ML estimates for real and hypothetical materials (not first-principles results).

When CuZnIrO4 (No. 123) is calculated with ML-DFT (r2SCAN), the G-modulus is 50 GPa.
We ran ML-DFT (r2SCAN) on Pd5AuAs2 (No. 71) and found that its G-modulus is 29.1 GPa.
When BaMnTeO6 (No. 149) is calculated with ML-r2SCAN+U, the G-modulus is 46.7 GPa.
We ran ML-DFT (r2SCAN) on VDySn3Ge3O13 (P63) and found that its G-modulus is 35.1 GPa.
When Ba8NiAu3 (No. 21) is calculated with ML-DFT (r2SCAN), the G-modulus is 6.4 GPa.
When Ca2LaNbO6 (No. 7) is calculated with ML-DFT (r2SCAN), the G-modulus is 64 GPa.
We ran ML-DFT (r2SCAN) on Sc4NbN5 (No. 166) and found that its G-modulus is 176 GPa.
We ran ML-DFT (r2SCAN) on Mn6Ga6BiAs9 (No. 166) and found that its G-modulus is 33.9 GPa.
When Ta2CdGe (Fm-3m) is calculated with ML-r2SCAN+rVV10, the G-modulus is 36.1 GPa.
We ran ML-DFT (r2SCAN) on CaMn6Ga4 (No. 2) and found that its G-modulus is 44.0 GPa.
When Zn3Pb (No. 59) is calculated with ML-DFT (r2SCAN), the G-modulus is 12.2 GPa.
When SrLiGaS3 (No. 11) is calculated with ML-DFT (r2SCAN), the G-modulus is 24.8 GPa.